a-AlO1.29N0.14 gate dielectric on InAlAs2 by ML-r2SCAN with hybrid band edges (remark: a learned potential made the glass; this method failed a lab check) → ΔEc (insulator minus the semiconductor) 1.7 eV
a-Si0.9Ba0.1O1.36N0.36 by ML-r²SCAN (remark: a learned potential made the glass) → dielectric constant κ (static) 6.0
a-As42Sb18Te30Se10 (at.%) by ML-r2SCAN+rVV10 (remark: a learned potential made the glass) → gravimetric density 5.4 g/cm³
In0.6875Ga0.3125As0.6875Sb0.3125/InAs on InAs(001) by ML-HSE06 with spin–orbit coupling (remark: this method failed a lab check) → VBO (first layer relative to the second layer) 0.3 eV
amorphous Si67Al17Ba16 oxynitride with 71% N by ML-r2SCAN with HSE06's shift (remark: a learned potential made the glass; this method failed a lab check) → estimated optical band gap (Tauc) 4.4 eV
orthorhombic arsenic dioxide (AsO2) in Pnma by ML-r²SCAN → G-modulus 22 GPa
orthorhombic KRbLi2F4 in Pna2_1 by ML-r2SCAN+rVV10 → G-modulus 17 GPa
tetragonal TbSF in P4/nmm by ML-r²SCAN → high-frequency dielectric constant 5.4
Sc7MoSi8O28 in P1 by ML-HSEsol → estimated energy gap 3.5 eV
trigonal Ga3Sn3AsP2O18 in P-31c by ML-r²SCAN → effective hole mass 6 mₑ
β-Ga2O3/β-(Al0.75Ga0.25)2O3 heterojunction on a (010) β-Ga2O3 substrate by an ML model of a dielectric-dependent hybrid with spin–orbit coupling (remark: this method failed a lab check) → VBO (first layer relative to the second layer) 0.1 eV
a-(SiO2)0.6(MgO)0.33(HfO2)0.07 by ML-r2SCAN with HSE06's shift (remark: a learned potential made the glass; this method failed a lab check) → estimated optical band gap (Tauc) 6.3 eV
rhombohedral Mn2Cu8Ga3Al2Si in R-3m by ML-r²SCAN → B0 132 GPa
F-43m DyNiSb(100) on Fddd Ag2SO4(011) by ML-r2SCAN+rVV10 with HSE06 band edges (remark: 4f levels left out) → VBO (film relative to the substrate) 2.6 eV
a-Ge53Si4Se43 (at.%) by ML-r2SCAN+rVV10 (remark: a learned potential made the glass) → Young's modulus 38 GPa
a-Ge35Te54S11 (at.%) by ML-HSE06 (remark: a learned potential made the glass) → estimated band gap excluding tail states 1.3 eV
SrVO3/GaAs(001) contact by ML-r²SCAN → interfacial energy σ -0.2 J m-2
rhombohedral MgCN2(01-12)/cubic CdS(100) heterojunction, lattice match 2 by ML-r2SCAN+rVV10 with HSE06 band edges → VBO (film relative to the substrate) -0.5 eV
hexagonal ScB2(10-11) on a cubic Tm2O3(110) substrate by ML-r2SCAN+rVV10 with HSE06 band edges (remark: this method failed a lab check; 4f levels left out) → electron Schottky barrier 1.4 eV
Pb(001) on HfSi(210) (FeB structure) by ML-r2SCAN+rVV10 (remark: this method failed a lab check) → ideal work of separation 1.3 J m-2
pyrite-type PdAs2(110) on a monoclinic Nb2O5(100) substrate by ML-r2SCAN+rVV10 with HSE06 band edges (remark: this method failed a lab check) → electron Schottky barrier 0.4 eV
rhombohedral Zr3Ir4 in R-3 by ML-r²SCAN → electron-phonon resistivity at 300 K 149 μΩ·cm
monolayer MoSSe (Se side down) on Al(110) by ML-r2SCAN+rVV10 → work per unit area to rigidly separate the interface 0.6 J m-2
monoclinic diniobium pentoxide (Nb2O5) in C2/m, (3 1 1)-oriented surface, from the bulk band edges by ML-r²SCAN → ionization potential (IP) 7.4 eV